Approximate values: calculated results with some random noise added.

For the segregation energy from the bulk of As for Si in plane 1 (site 3, with 4 Ti and 2 Si as neighbours) at a contact of amorphous Ti0.50Si0.50 on Si, sample 14, approximate r²SCAN (VASP, unrelaxed) yields -0.7 eV.
With exchange and correlation described by approximate r²SCAN (VASP, relaxed), the segregation energy from the bulk for P substituting for Si in plane 5 (site 3, 4 Si neighbors) at the a-Co0.50Si0.50/Si interface, sample 2 is -0.35 eV.
[approximate HSE06+SOC] The segregation energy from the bulk for P substituting for Si in plane 3 (site 1, 4 Si neighbors) at the a-Ti0.33Si0.67/Si interface, sample 3 is about -0.87 eV.
For a-Ti0.50(Si,Ge)0.50/Si0.5Ge0.5 (wide contact sample 3, dopant: Ga on Ge, plane 5, site 5, NN: 3 Ge, 1 Si), approximate r²SCAN (VASP, relaxed, force limit: 0.01) gives the segregation energy from the bulk as about -0.31 eV.
Density functional theory with approximate HSE06+SOC puts the segregation energy from the bulk for As substituting for Ge in plane 2 (site 2, 4 Ge neighbors) at the a-Ti0.50Ge0.50/Ge interface, sample 1 at -0.65 eV.
For the segregation energy from the bulk for S_Ge in the film at the a-Ti0.50(Si,Ge)0.50/Si0.5Ge0.5 interface (wide sample 6, site 24, coordinated by 7 Ti), the approximate HSE06+SOC value is about -3.5 eV.
The segregation energy from the bulk that approximate r²SCAN (Ansatz, unrelaxed) assigns to As substituting for Si in plane 2 (site 1, 4 Si neighbors) at the a-Ti0.33Si0.67/Si interface, sample 1 is about -0.58 eV.
Density functional theory with approximate HSE06+SOC puts the segregation energy from the bulk for As for Ge in plane 4 (site 3, with 1 Ge and 3 Si as neighbours) at a contact of amorphous Ti0.50(Si,Ge)0.50 on Si0.5Ge0.5, sample 2 at about -0.66 eV.
The approximate r²SCAN (VASP, relaxed) number for the segregation energy from the bulk of S in a void of the film (site 3, with 3 Ti and 2 Si as neighbours) at a contact of amorphous Ti0.62(Si,Ge)0.38 on Si0.5Ge0.5, sample 4 is -4.1 eV.
For a system consisting of Si0.5Ge0.5 contacted by amorphous Ti0.50(Si,Ge)0.50 (sample 4) with Sb in place of Ge at site 3 of plane 4 (neighboring atoms: 1 Ge, 3 Si), the approximate HSE06 (Ansatz, unrelaxed) segregation energy from the bulk is -0.62 eV.
Method: approximate r²SCAN (VASP, relaxed); property: segregation energy from the bulk; structure: Se for Ge in the film (site 3, with 4 Ti, 2 Ge and 1 Si as neighbours) at a contact of amorphous Ti0.50(Si,Ge)0.50 on Si0.5Ge0.5, sample 4; value: about -2.46 eV.
Q: What is the approximate r²SCAN (VASP, relaxed, spin orbit: False) segregation energy from the bulk for In-doped a-Hf0.50Si0.50/Si contact sample 3 (dopant on Si site 1, layer 2, coordination: 1 Hf + 4 Si)? A: about -1.32 eV.
